intermetallic Ni3AgAl (Pm-3m, cubic) was studied in ML-r²SCAN, where its net moment equals 0.087 μB per atom.
Within ML-r²SCAN, tantalum cobalt arsenide (TaCoAs2) (P63/mmc, hexagonal) is found to have a net moment of 0.001 μB per atom.
Al3SbAs2 (Cc, monoclinic) was studied in ML-r2SCAN+rVV10, where its net moment equals 0.000 μB per atom.
Within ML-r2SCAN+rVV10, barium sodium telluride (BaNaTe2) (C2/m, monoclinic) is found to have a net moment of 0.000 μB per atom.
lithium barium iridium fluoride (LiBa7Ir8F48) (P1, triclinic) was studied in ML-r²SCAN, where its net moment equals 0.057 μB per atom.
LaScAlSi2Tc (Cmcm, orthorhombic) was studied in ML-r²SCAN, where its net moment equals 0.000 μB per atom.
intermetallic Ga2Pt4Cu5 (P2/m, monoclinic) was studied in ML-r²SCAN, where its net moment equals 0.000 μB per atom.
Within ML-r²SCAN, radium lutetium oxide (RaLu2O4) (R-3m, rhombohedral) is found to have a net moment of 0.000 μB per atom.